Crystal  Functional  Remark  Separation work [J/m2]
film of PbBrF(001) on WP2(021)  ML-r2SCAN+rVV10  this method failed a lab check  0.33